# Estimates from a network trained on simulations for known or invented materials

## a-Al$_{0.69}$La$_{0.25}$Sc$_{0.06}$O$_{1.5}$
ML-r2SCAN+rVV10 results
remark: a learned potential made the glass
energy of formation: -3.4 eV atom⁻¹

## a-Sn$_{0.1}$W$_{0.07}$Te$_{0.71}$S$_{0.12}$
ML-r2SCAN+rVV10 results
remark: a learned potential made the glass
energy of formation: 0.0 eV atom⁻¹

## amorphous Fe$_{0.4}$Nb$_{0.3}$Ta$_{0.07}$P$_{0.23}$ alloy
ML-r²SCAN results
remark: a learned potential made the glass
energy of formation: -0.3 eV atom⁻¹

## a-Al$_{0.37}$Te$_{0.33}$Ga$_{0.19}$Ti$_{0.11}$O$_{1.72}$
ML-r2SCAN+rVV10 results
remark: a learned potential made the glass
energy of formation: -2.2 eV atom⁻¹